Machine-learning estimates, not calculations

At the ML-r2SCAN+rVV10 level, hexagonal NdGa2 (10-11) on a cubic Ge (100) substrate (remark: this method failed a lab check: work of separation) shows a W_sep of 1.98 J m⁻². At the ML-r2SCAN+rVV10 level, Pm-3m ThRh3(110) on P63/mmc Ti2GaN(0001) shows a W_sep of 5.27 J m⁻². According to ML-r2SCAN+rVV10, cubic HoTl (110) on a rhombohedral B6As (10-11) substrate (remark: this method failed a lab check: work of separation) has a W_sep of 2.8 J m⁻². At the ML-r2SCAN+rVV10 level, tetragonal CdZnTe2 (100) [zincblende (110)] on a cubic ZnAl2O4 (100) substrate shows a W_sep of 0.91 J m⁻². According to ML-r2SCAN+rVV10, Fm-3m PbS(100) on F-43m CdSe(110) has a W_sep of 0.52 J m⁻². At the ML-r2SCAN+rVV10 level, cubic HoTe (100) on a rhombohedral IrF3 (10-11) substrate (remark: this method failed a lab check: work of separation) shows a W_sep of 3 J m⁻². According to ML-r2SCAN+rVV10, orthorhombic Nb2B3 (111) on a rhombohedral Sb (0001) substrate has a W_sep of 1.56 J m⁻². According to ML-r2SCAN+rVV10, cubic CoGa (110) on a hexagonal Zr (0001) substrate has a W_sep of 4.01 J m⁻².